Approximate values: calculated results with some random noise added.

In the case of Be in place of Al or In at the interface of In0.5Al0.5As on InP(001) (1.43×10¹⁴ per cm²), the partition energy in In0.5Al0.5As relative to InP from approximate HSE is -0.1 eV.
Note that the approximate HSE migration barrier in all three dimensions for interstitial vanadium diffusion in zinc-blende ZnTe (q = +2, unpaired electrons: 3) (remark: The search reached its limit of time before it had tried every likely hop, so a lower path is likelier than usual) is about 1.90 eV.
For a Σ9(221) cobalt bicrystal with carbon impurities occupying interstitial voids 1 and 3 of the boundary, the approximate r2SCAN (Ansatz) mean segregation energy ΔE_seg per point defect is about -0.74 eV.
Applied to a F–Al defect pair (F_i–Al_Si) in 4H-silicon carbide, approximate HSE gives the metastable (−1/−2) thermodynamic transition level below the conduction band edge as about 1.93 eV.
Turning to Al on Hf's site next to In on Hf's site in monoclinic HfO2 (P21/c), the approximate HSE metastable (−1/−2) thermodynamic transition level below the conduction band edge amounts to 4.5 eV.
Approximate HSE | a Be vacancy defect (Vac_Be) in wurtzite beryllia (P6_3mc) | (0/−1) thermodynamic transition level above the valence band edge | 1.3 eV
When cubic yttrium phosphide (100) deposited on monoclinic strontium metaniobate (011) (remark: this method failed a lab check: a barrier's change between two metals on one substrate) is treated with approximate r2SCAN+rVV10 with HSE06 band edges, the hole barrier height is about 3.45 eV.
Going by approximate HSE, the ΔE_seg (bulk Si → interface) for Sb substituting for Ge or Si at the Si0.5Ge0.5/Si(001) heterointerface (1.69×10¹⁴ atoms/cm²) (remark: the alloy is an ordered stand-in) should be about 0.00 eV.
For reference, the approximate HSE pairing energy (positive if bound) for neutral defects for a Li–Mn defect pair (Li_i–Mn_Ga) in wurtzite gallium(III) nitride is about 2.01 eV.
With approximate r²SCAN, the migration barrier ΔE_m in all three dimensions (upper limit) for F migration by the interstitial mechanism in ZnO (P63mc, wurtzite, charge -1) is 0.6 eV.
Turning to Ge on La's site next to Y on La's site in hexagonal La2O3 (P-3m1) (remark: Ge_La–Y_La(-1) has rearranged away from the named sites; the host may rearrange around Ge_La–Y_La(-1)), the approximate HSE (+1/−1) thermodynamic transition level below the conduction band edge amounts to about 1.7 eV.
In the approximate r2SCAN+rVV10 with HSE06 band edges description of an orthorhombic tin monosulfide (100)/cubic boron nitride (111)B junction, the conduction band step from BN to SnS is about -3.9 eV.
Approximate r²SCAN (+1/0) thermodynamic transition level above the valence band edge for F on O's site next to N on O's site in alpha-quartz GeO2 (P3121) (remark: F_O–N_O(+1) has rearranged away from the named sites; F_O–N_O(0) has rearranged away from the named sites): about 0.16 eV.
Turning to Mo0.75W0.25Se2 on MoSTe (remark: this method failed a lab check: barrier for holes), the approximate r2SCAN+rVV10 with HSE06 band edges valence band step from Mo0.75W0.25Se2 to MoSTe amounts to about 0.6 eV.
If approximate HSE is used for Cl on Se's site next to a vacancy of Se in zinc-blende ZnSe (F-43m) (remark: the host may rearrange around Cl_Se–v_Se(+1); the host may rearrange around Cl_Se–v_Se(0)), the resulting metastable (+1/0) thermodynamic transition level below the conduction band edge is 0.7 eV.
The entry for a Ge–B defect pair (Ge_Si–B_Si) in beta-silicon nitride (P6_3/m) records the approximate r²SCAN (0/−1) thermodynamic transition level above the valence band edge as about 0.69 eV.
Method: approximate r²SCAN; property: pairing energy (positive if bound) for (Al_Ge-As_Ge)× formed from Al_Ge′ + As_Ge•; structure: an As–Al defect pair (As_Ge–Al_Ge) in diamond-cubic germanium; value: 0.6 eV.
